Machine-learning estimates, not calculations

Compound	Space group	System	Functional	Result
θ-Al2O3	C2/m	interstitial vanadium neighboring a chlorine atom occupying an oxygen lattice site	ML-estimated HSE06	binding energy (positive if they attract) (Cl_O(+1) + vanadium_i(+2) → Cl_O–vanadium_i(+3)) -1.1 eV
HfO2	Pca21	nearest-neighbor pair of a fluorine interstitial and yttrium at a hafnium site	ML-predicted HSE06	binding energy in the neutral charge state 0.95 eV
zinc-blende InP	F-43m	Sn_In-W_In complex	estimated HSE06	fixed-charge binding energy (q = +1) 0.03 eV
InGaZnO4	P2/m	F on O's site next to S on O's site, an ordered alloy	estimated HSE06	neutral complex dissociation energy 0.17 eV
rock-salt MgO	-	Na occupying one Mg site with an interstitial Mn atom as its nearest neighbour	estimated HSE06	charge-conserving binding energy for Na_Mg(-1) + Mn_i(0) → Na_Mg–Mn_i(-1) 0.2 eV
silicon-I	-	F in an interstitial position complexed with vanadium in an interstitial position	estimated HSE06	pairing energy for neutral pair from neutral constituents (positive if bound) 1.82 eV
β-Ga2O3	-	nearest-neighbor pair of interstitial Be and Mn in place of one Ga atom	estimated HSE06	pair binding energy for a Fermi level at the host's own trapped hole's level -1.04 eV
wurtzite ZnO	-	Ta_Zn substitutional defect as a nearest neighbour of a vacant O site	estimated HSE06	stabilization energy of the pair in Ta_Zn(+3) + v_O(+2) → Ta_Zn–v_O(+5) -2.39 eV